Surrogate-model predictions for known or invented materials (not first-principles results).

When F6P [R-3m] is calculated with ML-r2SCAN+rVV10, quasi-harmonic to first order, the αV/3 at 300 K (r2SCAN) is 30.7 ppm/K.
When Ti2SiC [P63/mmc] is calculated with ML-HSE06, the estimated energy gap is 0.00 eV.